Formula & Space group & Case & Theory & Remark & Result \\
\hline
CaSnTe2 & P-3m1 & H interstitial (H_{i}) & an ML model of the study of a defect (r2SCAN, against HSE06's band edges) & further charges may be stable & E_form (mid-gap Fermi level, growth conditions favoring the defect) 1.5 eV \\
Ca3Zn7CrSi9Pd3 & P-3m1 & neutral Si vacancy, Si-rich & ML-r2SCAN meta-GGA & - & energy of formation 0.6 eV \\
Cd2HfP4Sn & I-4 & - & ML-r2SCAN meta-GGA & - & shear modulus of elasticity 25 GPa \\
cubic Rh(110) deposited on GaSbO4(100) (I-4) & - & - & ML-r2SCAN+rVV10 with HSE06 band edges & this method failed a lab check & n-type Schottky barrier 1.0 eV \\
AgPd2SbS4 & I-42m & (102) surface & ML-r2SCAN+rVV10 & - & E_surf 0.5 J/m² \\
O6Ru2Zr & P4_2/mnm & - & ML-r2SCAN meta-GGA & - & electronic contribution to the dielectric constant 10 \\
InIr5Sc4 & P4/mmm & - & ML-r2SCAN meta-GGA & - & estimated E_gap 0.0 eV \\
4H-SiC(0001) with a RuB2 overlayer & - & - & ML-r2SCAN meta-GGA & - & areal energy density of the interface 1.8 J/m² \\
PbHfO3/PbSn0.25Ti0.75O3 interface, pseudomorphic on KTaO3(001) & - & - & an ML model of a dielectric-dependent hybrid with spin–orbit coupling & this method failed a lab check & VBO (PbHfO3 relative to PbSn0.25Ti0.75O3) -0.1 eV \\
Ca2MgSn2O7 & P-421m & - & ML-r2SCAN meta-GGA & - & shear modulus of elasticity 42 GPa \\
Fm-3m Pt(100) on P63/m Ba4Ta2O9(0001) & - & - & ML-r2SCAN+rVV10 with HSE06 band edges & this method failed a lab check & n-type Schottky barrier 4.7 eV \\
Gd2O5Si & Pnnm & Gd-on-Si antisite (GdSi) & ML-r2SCAN with HSE06 band edges & further charges may be stable & transition level ε(0/−) measured from the VBM 1.6 eV \\